Estimated by a model fitted to DFT

Calculations on an interstitial C atom with the C_i defect as its nearest neighbour in wurtzite GaN with ML-predicted HSE06 (remark: shallow levels aren't counted) yield a transition level above valence band (+2/+1) of 1.3 eV.
With ML-estimated r2SCAN, we obtain for Cr_i [0] in Ge (Fd-3m) (diamond-cubic) a migration barrier of 0.59 eV.
Calculations on Cd_Y with a neighbouring V_Y in charge state -4 in YOF (R-3m) (rhombohedral) with estimated HSE06 yield a diffusion barrier of 2.69 eV.
Calculations on Na on Si's site next to Sb on C's site in 4H-SiC with estimated HSE06 (remark: shallow levels aren't counted) yield a location of ε(-1/-2) above the valence band edge of 1.97 eV.
With surrogate HSE06, we obtain for the Si_O-W_Y pair in cubic Y2O3 (remark: shallow levels aren't counted) a transition level above valence band (-2/-3) of 5.52 eV.
With ML-HSE06, we obtain for one Mg atom in place of a host Si atom in the first coordination shell of the V_Si defect in quartz (SiO2) (P3221) a defect-pair binding energy for Mg_Si(0) + v_Si(0) → Mg_Si–v_Si(0) of 3.58 eV.
Calculations on Li at an interstitial site and Si on the In sublattice side by side in bixbyite In2O3 with ML-estimated HSE06 yield an equilibrium binding energy at the host's own trapped hole's level of 0.1 eV.
Calculations on the first-neighbour pair formed by substitutional In on the C site and In substituting for C in cubic diamond (C) with ML-predicted HSE06 yield a complex binding energy for total charge +1 of 4.22 eV.
With ML-estimated HSE06, we obtain for a single Sc atom replacing Zr immediately neighbouring the Sn_Zr substitutional defect in monoclinic ZrO2 (P21/c) a binding energy (positive if they attract) (between neutral defects) of 0.13 eV.
With ML-predicted HSE06, we obtain for the Ga_Al-Nb_Al complex in zinc-blende AlAs (F-43m) a binding energy when E_F lies at the valence band's top of 0.02 eV.
Calculations on an interstitial Ni atom immediately neighbouring Si at a site normally held by As in zinc-blende GaAs (F-43m) with surrogate HSE06 yield a charge-neutral pair binding energy of 0.79 eV.
Calculations on the +3 state of Bi_int in HfO2 (P21/c) (monoclinic) with estimated r2SCAN yield a migration barrier of 2.36 eV.
With ML-predicted HSE06, we obtain for a complex of a copper atom occupying an aluminum site and substitutional fluorine on the oxygen sublattice in sapphire (Al2O3) (remark: shallow levels aren't counted) a transition level below conduction band (-1/-3) of 0.2 eV.
With ML-predicted HSE06, we obtain for the first-neighbour pair formed by Zn occupying one La site and the Al monovacancy in rhombohedral LaAlO3 a complex binding energy for total charge 0 of 0.92 eV.
With estimated HSE06, we obtain for a nearest-neighbor pair of a nitrogen atom occupying a sulfur site and substitutional beryllium on the zinc sublattice in zinc-blende ZnS a binding energy of the neutral pair of 0.6 eV.
With estimated HSE06, we obtain for the O_F-Zr_Ca complex in cubic CaF2 a binding energy in the neutral charge state of 4.67 eV.
Calculations on a Cu_i interstitial paired with interstitial fluorine in silicon with ML-predicted HSE06 yield a neutral binding energy of 1.43 eV.
With ML-estimated HSE06, we obtain for a complex of nitrogen at an oxygen site and scandium at a titanium site in anatase TiO2 (remark: shallow levels aren't counted) a transition level above valence band (+6/+4) of 1.56 eV.
Calculations on one H atom in an interstitial position paired with an extra Be atom between lattice sites at nearest-neighbour distance in SiGe, ordered as zinc blende (the real alloy is random) with ML-estimated HSE06 yield an energy lowering upon pairing, Be_i(0) + H_i(+1) → Be_i–H_i(+1) of 1.48 eV.
Calculations on a single Ta atom replacing Mo as a nearest neighbour of Si substituting for Mo in 2H-MoS2 (P63/mmc) with ML-HSE06 (remark: shallow levels aren't counted) yield a E(-1/-2) − E_VBM of 0.74 eV.
With estimated HSE06, we obtain for Mn at a site normally held by Al and one Te atom in place of a host N atom side by side in wurtzite AlN (remark: shallow levels aren't counted) a depth of the +2/+1 level below the CBM of 4.59 eV.
With ML-estimated HSE06, we obtain for a P_Si substitution beside As on the N site in beta-Si3N4 (P63/m) an association energy for As_N(0) + P_Si(+1) → As_N–P_Si(+1) of 0.67 eV.
Calculations on the 1NN complex of a single C interstitial with one Zn atom in place of a host Ga atom in β-Ga2O3 with ML-estimated HSE06 yield a binding energy in the neutral charge state of 3.17 eV.
Calculations on Ga on Sc's site next to Mg on Sc's site in bixbyite Sc2O3 with ML-HSE06 yield a binding energy (positive if they attract) (Ga_Sc(0) + Mg_Sc(0) → Ga_Sc–Mg_Sc(0)) of 0.24 eV.
Calculations on Si-site Mo with an adjacent Si vacancy in TiSi2 (Fddd) (C54) with estimated r2SCAN yield a migration barrier of 1.75 eV.
With estimated HSE06, we obtain for the first-neighbour pair formed by one Mn atom in place of a host Sn atom and one In atom in place of a host Sn atom in rutile SnO2 (P42/mnm) (remark: shallow levels aren't counted) a 0/-1 thermodynamic level (from VBM) of 1.53 eV.
With ML-estimated HSE06, we obtain for a single C atom replacing Si as a nearest neighbour of the N_O substitutional defect in hafnon, HfSiO4 (remark: shallow levels aren't counted) a ε(+2/+1) above the valence band maximum of 1.78 eV.
With ML-estimated HSE06, we obtain for the K_i-Sb_i complex in zinc-blende GaSb (F-43m) a neutral binding energy of 0.7 eV.
Calculations on substitutional B on the Si sublattice next to Nb on the Si site in Si2N2O (Cmc21) with surrogate HSE06 yield an energy released by the reaction B_Si(0) + Nb_Si(+1) → B_Si–Nb_Si(+1) of 0.45 eV.
With ML-predicted r2SCAN, we obtain for the +2 state of interstitial Ru in Y3Al5O12 (garnet) a migration enthalpy of 1.41 eV.
Calculations on H at an interstitial site in the first coordination shell of F at an interstitial site in zinc-blende ZnTe with ML-estimated HSE06 (remark: shallow levels aren't counted) yield an energy of the 0/-2 transition above the valence band top of 1.67 eV.
Calculations on Br migration by the interstitial mechanism in GeO2 (P42/mnm) (rutile, charge -1) with ML-estimated r2SCAN yield a hopping barrier for long-range diffusion of 0.52 eV.